Vanadium substituting for Ti in silver cadmium titanium sulfide Ag2CdTiS4 (I-42m, #121) was studied in ML-DFT-HSE06 (remark: further charges may be stable), where its ε(0/1-) − E_v equals 1.2 eV.